## zinc-blende ZnTe(110)/rhombohedral Bi₂GeTe₄(0001) heterojunction
ML-r2SCAN+rVV10 with HSE06 band edges results
ΔE_v (ZnTe relative to Bi₂GeTe₄): -0.14 eV

## KNiCl₃ (potassium trichloronickelate(II)) in P6₃cm, #185
ML-r2SCAN+U and HSE06 results
ε_∞: 2.89

## Y₁₁Pd₄Ba₉ (110) in Cmmm, #65
ML-DFT-r2SCAN results
workfunction: 2.49 eV

## La₀.₅Y₀.₅Al₀.₅Sc₀.₅O₃/PbSnO₃, coherently strained to (001)-oriented SrTiO₃
an ML model of a dielectric-dependent hybrid+SOC results
remark: this method failed a lab check
ΔE_v (La₀.₅Y₀.₅Al₀.₅Sc₀.₅O₃ relative to PbSnO₃): -0.70 eV

## Hf₆RhO₁₂ in R-3, #148
ML-r2SCAN and HSE06 results
static k value: 21.0

## a-Te₀.₆₂Ge₀.₂₄Se₀.₁₄
ML-r2SCAN+rVV10 results
remark: a learned potential made the glass
material density: 5.21 g cm⁻³

## La₂SrSnO₆ in R-3, #148
ML-DFT-r2SCAN results
effective mass of electrons: 0.56 m_e

## GeCo₇ in Im-3m, #229
ML-r2SCAN, quasi-harmonic to first order results
r2SCAN-calculated average linear thermal expansivity at room temperature: 10.5 ppm/°C

## amorphous niobium lutetium oxynitride (Nb₀.₅₄Lu₀.₄₆O₁.₄₃₄N₀.₄₀₄)
ML-r2SCAN+rVV10 results
remark: a learned potential made the glass
Young's modulus: 115 GPa

## amorphous silicon boron oxynitride (Si₀.₇₈B₀.₂₂O₀.₈₄₉N₀.₆₉₄)
ML-DFT-r2SCAN results
remark: a learned potential made the glass
static dielectric constant: 5.38

## In0.3125Ga0.6875Sb/In0.4375Ga0.5625Sb on InAs(001)
ML-HSE06+SOC results
remark: this method failed a lab check
ΔE_c (In₀.₄₃₇₅Ga₀.₅₆₂₅Sb relative to In₀.₃₁₂₅Ga₀.₆₈₇₅Sb): 0.00 eV

## Nb2Ge2Fe in P63/mmc, (0001) surface
ML-DFT-r2SCAN results
workfunction: 4.12 eV

## Pd₂Au (001) in C2/c, #15
ML-DFT-r2SCAN results
ΔE_ads(OH) at the r²SCAN level: 0.66 eV

## cubic Laves phase YNi₂(100) on top of monoclinic AlGa₃N₄(010) [wurtzite (11-20)]
ML-r2SCAN+rVV10 with HSE06 band edges results
remark: this method failed a lab check
Schottky barrier Φ_n: 1.49 eV

## SiW₄ (110) in C2/m, #12
ML-RPBE results
oxygen adsorption energy calculated with the RPBE functional: -1.24 eV

## amorphous Si46Al40La14 oxide
ML-DFT-r2SCAN results
remark: a learned potential made the glass
formation energy per atom: -3.12 eV atom⁻¹